Surrogate-model predictions for materials that may not exist (not first-principles results).

Ti3Ru2Pb27S34O6 in P2 by ML-HSE06 -> optical permittivity ε_opt 9.3
Th₂Al₃Si in Pmm2 by ML-r2SCAN -> estimated bandgap 0.00 eV
Nd₅SiSb₅ in C2/m by ML-r2SCAN -> shear modulus of elasticity 32.5 GPa
Ca₂IrO₄ in P2₁/c, Ca and Ir on each other's sites, charge: 0 by ML-r2SCAN -> E_f (close antisite pair) 2.67 eV
SrSe (100) on Cu₂ZnSnS₄ (001), coincidence cell 2 by ML-r²SCAN+rVV10 with HSE06 band edges -> valence-band edge of SrSe above that of Cu₂ZnSnS₄ -0.59 eV
Zr₅P₂Te₄ (2L) by ML-r²SCAN+rVV10 (remark: this method failed a lab check) -> work of adhesion (W_ad) 0.381 J m⁻²
NaCuHf₂Se₅ in Cmcm, neutral vacant selenium site (Va_{Se}), Se-rich by ML-r2SCAN -> E_f 2.98 eV
CePtLi₂ in Amm2 by ML-r2SCAN -> bulk modulus B_0 48.0 GPa
Hf₇B₁₀N₂ in P-6m2 by ML-r2SCAN -> shear modulus of elasticity 232 GPa
Cs2NaLiSe2 in Fdd2 by ML-r2SCAN -> mean linear CTE at room temperature 29.0 10⁻⁶/K
Ta₃Ir₂PtAl₂Sb in P-4m2, temperature: 300 by ML-r2SCAN -> average LTC at room temperature excluding isotope scattering, from r2SCAN Boltzmann transport calculations 25.5 W/(m·K)
ordered Hf₀.₇₅Zr₀.₂₅O₂ in I-42m, aluminum replacing hafnium (Al_{Hf}) by ML-DD-RSH-CAM (remark: further charges may be stable) -> acceptor ionization energy (0/-) 1.72 eV
CaTa2Sn5Ge4O22 in C2/m by ML-DD-RSH-CAM with spin-orbit coupling -> estimated bandgap 3.37 eV
(-211) CsSi₃B₇AsP₉ surface in P1 by ML-r2SCAN -> surface energy 0.98 J m⁻²
LiBe2GaSe4 in I-42m, (100) surface by ML-r2SCAN -> surface energy 0.53 J m⁻²
AcPt₄Mg in F-43m by ML-r2SCAN -> estimated bandgap 0.00 eV
amorphous Si82Cu18 oxide by ML-r²SCAN+rVV10 (remark: a learned potential made the glass) -> Young's modulus 63 GPa
LaNi₂ (110)/tetragonal ZrO₂ (100) by ML-r²SCAN+rVV10 (remark: this method failed a lab check) -> ideal work of separation (W_sep) 2.00 J m⁻²
Sc₂Mn₂Ga₂C in F-43m by ML-r2SCAN -> shear modulus of elasticity 72 GPa
(118) CuIn₂PS₂ surface in I-4m2 by ML-r2SCAN -> surface energy 0.60 J m⁻²
Ca2V2O7 in P21/c by ML-r²SCAN+rVV10 -> shear modulus of elasticity 36.3 GPa
GdHfIn₃SeO₇ in P-1 by ML-r2SCAN -> effective hole mass 2.11 m0
Ba₅Ca₃Ag₄Se₄O₈ in P2₁3, Agᵢ diffusion, ion charge: 1, path: the easiest by ML-r²SCAN on a learned potential's paths -> migration barrier 0.20 eV
(120) MgBe₃Te₄ surface in Pmn2₁, from the bulk band edges by ML-HSE06 -> IP 5.72 eV
YP (100) on top of FeSi (100) by ML-r²SCAN+rVV10 with HSE06 band edges (remark: this method failed a lab check) -> electron injection barrier 0.81 eV
Ti3CdN in Pm-3m, neutral N vacancy, N-rich by ML-r2SCAN -> E_f 4.83 eV
(010) SrV₃ surface in Immm by ML-r2SCAN -> surface energy 0.70 J m⁻²
barium aluminate (BaAl₂O₄) in Fddd by ML-r2SCAN -> static dielectric constant 9.7
trigonal Si₃N₄ (10-10) on Gd₂O₃ (110) by ML-r²SCAN+rVV10 with HSE06 band edges (remark: 4f levels left out) -> valence-band edge of Si₃N₄ above that of Gd₂O₃ 1.49 eV
Y₂ScS₆ in Pcca by ML-r²SCAN+rVV10 -> bulk modulus B_0 86 GPa
Ba₂VCrF₉ in P31m by ML-r²SCAN+U -> average electron effective mass 25.0 m0
AlP (001) covered by ZrCu₅ by ML-r²SCAN with HSE06 band edges (remark: this method failed a lab check) -> electron injection barrier 0.47 eV